- Na5K3Ti2Te8 in C2/c, #15: ML-r²SCAN effective mass (holes) 2.1 m₀
- Cs2HgSnBr6 in R-3: ML-r2SCAN+rVV10 effective mass (holes) 0.4 m₀
- La2ScGeBO8 in Pbcn, #60: ML-r²SCAN effective mass (holes) 5 m₀
- LiLa2(CN2)2F3 in C2/c, #15: ML-r²SCAN effective mass (holes) 2.2 m₀
- BaAc2BeS5 in I4/mcm, #140: ML-r²SCAN effective mass (holes) 0.8 m₀
- BaAs2Te4 in Fdd2, #43: ML-r2SCAN+rVV10 effective mass (holes) 1.4 m₀
- CaLuO(BO3) in Pnma, #62: ML-r²SCAN effective mass (holes) 2.7 m₀
- Sr2(OH)2BrCl in P3m1, #156: ML-r²SCAN effective mass (holes) 3 m₀
- Ca2(OH)2IBr in P3m1, #156: ML-r²SCAN effective mass (holes) 1.2 m₀
- GdAgSe2 in I41md, #109: ML-r2SCAN+rVV10 effective mass (holes) 0.5 m₀
- lanthanum scandate (LaScO3) in R-3c, #167: ML-r²SCAN effective mass (holes) 1.6 m₀
- SrTe5O11 in P21, #4: ML-r²SCAN effective mass (holes) 5 m₀